cubic PaO (protactinium monoxide) (Fm3̄m), vacancy-mediated oxygen self-diffusion, path: the easiest; ML-r2SCAN on a learned potential's paths; Em: 2.30 eV
3R-cuprous chromite, vacancy-mediated copper self-diffusion, ion charge: 1, path: the easiest; ML-r2SCAN on a learned potential's paths; Em: 1.06 eV